Values estimated by a neural network for materials that may not exist:

intermetallic MnPtRh6Au4 [P2/m] by ML-DFT (r2SCAN) → mean ε2 over 800–2500 nm (interband only, no Drude term) 71
niobium gallium carbide (Nb10Ga6C) [P-31m] by ML-DFT (r2SCAN) → mean ε2 over 800–2500 nm (interband only, no Drude term) 35
intermetallic YTiBa2 [Fm-3m] by ML-DFT (r2SCAN) → mean ε2 over 800–2500 nm (interband only, no Drude term) 32
SrRh2SbP [P4/nmm] by ML-DFT (r2SCAN) → mean ε2 over 800–2500 nm (interband only, no Drude term) 32
intermetallic AgIn6Al2 [C2/m] by ML-DFT (r2SCAN) → mean ε2 over 800–2500 nm (interband only, no Drude term) 89
intermetallic Mg3ZrRu [C2/m] by ML-DFT (r2SCAN) → mean ε2 over 800–2500 nm (interband only, no Drude term) 35
intermetallic Hf6VIr5 [Immm] by ML-DFT (r2SCAN) → mean ε2 over 800–2500 nm (interband only, no Drude term) 41
rhodium silver germanide (Rh3Ag2Ge3) [Cmcm] by ML-DFT (r2SCAN) → mean ε2 over 800–2500 nm (interband only, no Drude term) 33
ordered LaIr2Ga1.5Al0.5 [P-4m2] by ML-DFT (r2SCAN) → mean ε2 over 800–2500 nm (interband only, no Drude term) 31
intermetallic Mg6Rh [Cmcm] by ML-DFT (r2SCAN) → mean ε2 over 800–2500 nm (interband only, no Drude term) 46
La8VNi6W [Pmm2] by ML-DFT (r2SCAN) → mean ε2 over 800–2500 nm (interband only, no Drude term) 45
intermetallic Sr3Pd4Ag4 [I-43m] by ML-DFT (r2SCAN) → mean ε2 over 800–2500 nm (interband only, no Drude term) 35